A fitted model's guesses:

Task: estimate the ML-r2SCAN result for amorphous Ba33Se46Mg21 (remark: a learned potential made the glass).
Answer: static k value 15

Q: What does ML-r2SCAN+rVV10 give for the HfSiS(001)/cubic LaAlO3(110) interface (remark: this method failed a lab check)?
A: The ideal work of separation (W_sep) is 0.6 J/m2.

Task: estimate the ML-r2SCAN+rVV10 result for the (11-20) face of InBiMgO4 (space group R3m, rhombohedral).
Answer: surface energy γ 1.0 J/m2

Task: estimate the ML-r2SCAN+rVV10 result for two-layer MgPTe3 (remark: this method failed a lab check).
Answer: work of adhesion (Wad) 0.25 J/m2

Q: What does ML-r2SCAN give for Os solute in Ni at 650 K?
A: The grain boundary segregation free energy is -0.2 eV.

Task: estimate the ML-r2SCAN+D3 result for Ge24Se44Si10Te22 glass (remark: a learned potential made the glass).
Answer: estimated E_gap (excl. tail states) 1.4 eV

Q: What does ML-r2SCAN+rVV10 with HSE06 band edges give for the NbAs2(20-1)/cubic CdSe(110) interface (remark: this method failed a lab check)?
A: The n-type Schottky barrier height is 0.0 eV.

Q: What does ML-r2SCAN with HSE06 band edges give for Gd3Si5 on a H-terminated diamond(111) substrate (remark: this method failed a lab check; 4f levels left out)?
A: The n-type Schottky barrier height is 4.0 eV.

Task: estimate the ML-HSEsol result for Li4Ga2Ti5P4O25 (space group P1) (remark: without LO-TO splitting).
Answer: highest-frequency Γ mode without LO–TO splitting 1167 cm⁻¹

Q: What does ML-r2SCAN+rVV10 give for amorphous In74Ni17Sn9 oxide (remark: a learned potential made the glass)?
A: The ΔE_form is -1.7 eV per atom.

Q: What does ML-r2SCAN give for ordered Sc2Ti2Zn2.5Hg2.5Au2 (space group I4/mmm, tetragonal)?
A: The formation energy per atom is -0.4 eV per atom.

Task: estimate the ML-r2SCAN result for CsCo2As2 (space group Amm2) (remark: without LO-TO splitting).
Answer: highest-frequency Γ mode without LO–TO splitting 298 cm⁻¹